Estimates, from a fitted model

Columns: ML-estimated lattice parameter c [nm]; ML-estimated enthalpy of formation [eV per atom]; ML-estimated volume modulus [GPa]; ML-estimated thermal conductivity [W/(m K)]; ML-estimated atomic volume [Å³/atom]
ErRh0.9Ni0.1In5 (P4/mmm): 0.784 -0.48 80 44.5 22.2
Li2Hf0.6GeMo2.4O8 (P63mc): 1.001 -2.32 135 2.86 10.80
Cd0.72Mg0.28CO3 (R-3c): 1.567 -1.76 102 2.72 10.89
In3RbS5 (R32, no. 155): 1.580 -0.94 26.0 1.16 26.6
YbRb2Cl4 (I4/mmm, no. 139): 1.723 -2.43 20.7 0.99 33.6
Mn5As4 (I4/m, no. 87): 0.4551 -0.32 57 3.19 16.27
CaHN (P6/m): 0.4985 -0.85 53 6.0 12.72
BiZrPr (I4/mmm, no. 139): 1.600 -0.79 68 7.6 27.5
Cd3Rb2GeAs4 (I4/mmm, no. 139): 1.352 -0.36 31.9 1.13 27.7
Cu4Nb5As4 (I4/m, no. 87): 0.4008 -0.44 158 5.2 15.24
MAX-phase GaZr2C: 1.524 -0.86 140 25.4 16.65
AuS (gold monosulfide) (P6_3/mmc, no. 194): 0.790 -0.04 34.6 3.78 20.9
Ta9Sr12O20F29 (I4/m, no. 87): 0.944 -3.69 79 1.74 14.11
Ca0.8Sr0.2BiAu (P6_3/mmc, no. 194): 1.092 -0.70 53 1.17 26.7
NdRePO (P4/nmm): 0.855 -1.92 141 7.0 16.84
CsZnP (P4/nmm): 1.031 -0.53 30.7 2.20 28.0